Machine-learning estimates, not calculations

Crystal  Theory  Remark  Result
film of Zr<sub>5</sub>Si<sub>3</sub>(0001) (P6<sub>3</sub>/mcm) on Zn<sub>3</sub>Mo<sub>2</sub>O<sub>9</sub>(001) (P2<sub>1</sub>/m)  ML-estimated r2SCAN+rVV10  this method failed a lab check: work of separation  interface separation energy 3.3 J m⁻²
film of TiSi(001) (Pnma) on TiGa<sub>3</sub>(101) (I4/mmm)  ML-estimated r2SCAN+rVV10  -  interface separation energy 2.8 J m⁻²
film of La<sub>2</sub>BiO<sub>2</sub>(101) (I4/mmm) on NiB(111) (Cmcm)  ML-estimated r2SCAN+rVV10  -  interface separation energy 1.9 J m⁻²
I4/mmm La2BiO2(101) on I4/mmm WSi2(110)  ML-estimated r2SCAN+rVV10  -  interface separation energy 1.5 J m⁻²
P63/mmc Pt2B(0001) on P63/mmc Mo2GaC(0001)  ML-estimated r2SCAN+rVV10  -  interface separation energy 5.5 J m⁻²
CoAl(110) in contact with SrO(001)  ML-estimated r2SCAN+rVV10  this method failed a lab check: a work of adhesion's change between two substrates  work of interfacial separation per unit area 0.9 J m⁻²
Pnnm CuSe2(010) on P63/mmc TaS2(0001)  ML-estimated r2SCAN+rVV10  -  interface separation energy 0.3 J m⁻²
film of Cr<sub>5</sub>B<sub>3</sub>(001) (I4/mcm) on In(110) (I4/mmm)  ML-estimated r2SCAN+rVV10  -  interface separation energy 3.2 J m⁻²
film of RhTe(10-10) (P6<sub>3</sub>/mmc) on PtTe(0001) (R-3m)  ML-estimated r2SCAN+rVV10  -  interface separation energy 0.4 J m⁻²
film of TaSi<sub>2</sub>(10-10) (P6<sub>4</sub>22) on CaZnF<sub>4</sub>(112) (I4<sub>1</sub>/a)  ML-estimated r2SCAN+rVV10  this method failed a lab check: work of separation  interface separation energy 1.5 J m⁻²
film of Cu(111) (Fm-3m) on Ca<sub>3</sub>AsN(110) (Pnma)  ML-estimated r2SCAN+rVV10  this method failed a lab check: work of separation  interface separation energy 1.3 J m⁻²
film of UO<sub>3</sub>(100) (Pm-3m) on GaAs(100) (F-43m)  ML-estimated r2SCAN+rVV10  -  interface separation energy 1 J m⁻²